Estimates, from a fitted model

# ML-estimated C_11 [gigapascals]; ML-estimated hardness [GPa]; ML-estimated volume per atom [Å³]; ML-estimated formation enthalpy [eV/atom]; ML-estimated volume modulus [gigapascals]
molybdenum phosphide (Mo5P3) | 380 12 14.15 -0.53 242
Al0.75Mg0.25 intermetallic | 100 1.0 18.04 -0.04 62
Zn0.93Mg0.07O | 200 4.9 12.07 -1.88 138
Ga4K3N3O15 | 90 2.2 13.91 -1.40 46.5
Hf0.22Ti0.78SiO4 | 360 15 10.62 -3.26 196
GaCo3 intermetallic | 220 3.4 11.72 -0.17 175
Pt3Rh intermetallic | 340 0.79 14.68 0.01 265
Ta0.3W0.7 | 440 6.5 16.52 -0.08 277
tetragonal SmCr4Al8 intermetallic [I4/mmm] | 220 6.1 15.95 -0.26 108
Nb0.3Mo0.7 intermetallic | 380 4.3 16.29 -0.07 239
Fe0.91Ni3.09 intermetallic | 240 1.5 11.14 -0.10 183
lithium bromide (LiBr6) | 14 0.45 30.7 -0.53 9.0
cubic potassium cesium bromide (K0.5Cs0.5Br) [Pm-3m] | 34 0.12 38.7 -2.08 14.9
BiGdO3 | 140 4.7 15.58 -2.51 86
Nd2Pt2Mg intermetallic | 120 4.1 22.8 -0.95 87
CTe | 55 3.0 22.6 0.67 25.9
tetragonal WSi2.0394Al0.0206 [I4/mmm] | 420 13 13.43 -0.32 222
cubic Ti0.78V0.22 intermetallic [Im-3m] | 130 2.6 16.75 0.01 104
Tb2Ru2O7 | 330 15 11.97 -2.50 197
LaSn12Ru4 | 170 4.3 22.1 -0.29 97
Ge3Al2Mg3O12 | 270 14 9.87 -2.75 161
Ti3SnO8 | 290 9 10.76 -2.92 206
B2CCo2Lu | 320 11 10.46 -0.49 211
molybdenum monocarbide (MoC) | 618 23 10.25 -0.19 351